Machine-learning estimates, not calculations

ML-estimated HSE06 predicts that Mg on the Hf sublattice and Ni at an interstitial site on neighbouring sites in monoclinic HfO2 (P21/c) has a binding energy, neutral complex from neutral partners of 4.88 eV. surrogate HSE06 gives the Lu_Al-W_Al pair in w-AlN a binding energy associated with Lu_Al(0) + W_Al(+3) → Lu_Al–W_Al(+3) of 0.02 eV. ML-estimated HSE06 predicts that Al on the Ga site paired with P replacing a Ga atom in wurtzite GaN has a binding energy (positive if they attract) (between neutral defects) of 0.1 eV. surrogate HSE06 predicts that a tin atom occupying an aluminum site beside lithium on the aluminum site in sapphire (Al2O3) has a stabilization energy of the pair in Li_Al(+1) + Sn_Al(+1) → Li_Al–Sn_Al(+2) of 0.02 eV. ML-predicted HSE06 gives a cobalt atom at an interstitial site beside a V_Si vacancy in silicon a binding energy (attraction positive) for v_Si(-2) + Co_i(+1) → v_Si–Co_i(-1) of 2.04 eV. ML-estimated HSE06 predicts that a Se_As substitution next to a Si_Ga substitution in zinc-blende GaAs has a binding energy (positive if they attract) (Se_As(+1) + Si_Ga(+1) + 2 e⁻ → Se_As–Si_Ga(0)) of -0.1 eV. ML-HSE06 gives the first-neighbour pair formed by N at a site normally held by O and interstitial Cl in β-Ga2O3 a binding energy of the pair in charge state +1 of 0.53 eV. ML-estimated HSE06 gives In on Ge's site next to interstitial Cu in diamond-cubic Ge (Fd-3m) a binding energy, neutral complex from neutral partners of 1.12 eV. estimated HSE06 predicts that the first-neighbour pair formed by substitutional Ti on the In site and a single Mg atom replacing Ga in InGaZnO4 (P2/m) (an ordered alloy) has a reaction energy gain for Mg_Ga(0) + Ti_In(+1) → Mg_Ga–Ti_In(+1) of 0.13 eV. surrogate HSE06 gives an extra, interstitial Na atom beside an extra, interstitial F atom in zinc-blende SiGe (F-43m) (an ordered alloy) a binding energy (Fermi level at the conduction band's bottom) of 0.56 eV. estimated HSE06 predicts that the B_Zr-Ge_Zr pair in Hf0.5Zr0.5O2 in hafnia's polar orthorhombic form, with Hf and Zr in alternate (001) planes has a binding energy of the +2 complex of 0.66 eV. estimated HSE gives As on Si's site next to vanadium (V, which isn't a vacancy) on C's site in 4H-SiC (P63mc) a binding energy (positive if they attract) (between neutral defects) of 1.87 eV.